Rough figures, taken from calculations and perturbed at random.

Q: What is the approximate DFT-r2SCAN energy at the top of the highest solute-atom jump for the Zr–vacancy pair moving on the Ti sublattice in hcp Ti (#194)? A: about 0.66 eV.
In approximate DFT-HSE06, the association energy for p-type limit, EF = Ev (positive = bound) associated with the As_N-F_N complex in wurtzite GaN (#186) is 0.04 eV.
Approximate DFT-HSE06 ε(2+/+) − Ev for La on Hf's site next to N on O's site in HfO2 (Pca21): 1.6 eV.
Note that the approximate DFT-HSE06 ΔE_seg (Si0.75Ge0.25 bulk → interface) for substitutional C on Ge or Si sites at the Si0.75Ge0.25/Si(110) interface (1.19×10¹⁴ per cm²) (remark: the alloy is an ordered stand-in) is 0.04 eV.
The predicted association energy for (W_Mo-V_Mo)′ formed from W_Mo^{×} + V_Mo′ (positive = bound) for the W_Mo-V_Mo complex in molybdenite (MoS2) (#194), using approximate DFT-r2SCAN, is about 0.0 eV.
For K migration by the interstitial mechanism in LaAlO3 (R-3c, rhombohedral, charge +1), we find the approximate DFT-HSE06 3D migration barrier to be about 1.39 eV.
Note on Ca on Hf's site next to Nb on Hf's site in monoclinic HfO2 (P21/c): association energy for (Ca_Hf-Nb_Hf)′′′ formed from Ca_Hf′′ + Nb_Hf′ (positive = bound) with approximate DFT-r2SCAN is about -0.37 eV.
Our approximate DFT-HSE06 estimate of the association energy for neutral defects (positive = bound) for the N_O-V_Al complex in alpha-Al2O3 (remark: N_O–v_Al can rearrange into a lower defect; v_Al can rearrange into a lower defect) is about 3.98 eV.
Using approximate DFT-HSE06, we find that the energy at the top of the highest solute-atom jump for the Ti–vacancy pair moving on the Zr sublattice in monoclinic O2Zr (#14, q = -4) is 2.4 eV.
Modelling the MgTa/a-HfSiO4 interface (remark: a learned potential made the glass) with approximate DFT-r2SCAN, one finds that the unrelaxed W_sep is about 1.35 J/m².
We report the approximate r²SCAN (VASP, relaxed) change in electron barrier height (ΔΦB,n) for In for Ge in the film (site 7, with 7 Ti and 1 Ge as neighbours) at a contact of amorphous Ti0.50Ge0.50 on Ge, sample 1 as -0.04 eV.
For the VBO (AlAs0.6875Sb0.3125 relative to GaAs0.625Sb0.375) of AlAs0.6875Sb0.3125/GaAs0.625Sb0.375 on InP(001), approximate HSE06 + SOC yields about -0.68 eV.
The approximate HSE06 + SOC number for the dopant segregation energy referenced to the bulk of B-doped a-Ti0.50(Si,Ge)0.50/Si0.5Ge0.5 contact sample 13 (dopant on Si site 1, plane 3, coordination: 1 Ge + 3 Si) is about -0.4 eV.
For the largely disordered Tc3Sr/a-Al2O3 interface, with 4.5 O/nm² at the interface (remark: a learned potential made the glass), the unrelaxed W_sep expected from approximate DFT-r2SCAN is 2.90 J/m².
We consider Mg on B's site next to N on B's site in h-BN (P63/mmc), for which the approximate DFT-HSE06 ε(0/−) − Ev is about 4.08 eV.
Entry for the C_P-Cd_In complex in zinc-blende InP (#216) (remark: C_P–Cd_In can rearrange into a lower defect): approximate DFT-HSE06 metastable Ec − ε(+/0) = about 1.11 eV.
Modelling SrSi6N8 (010) on In4Sn3O12 (001) with approximate r²SCAN+rVV10 with HSE06 band edges, one finds that the VBO (SrSi6N8 relative to In4Sn3O12) is about 2.63 eV.
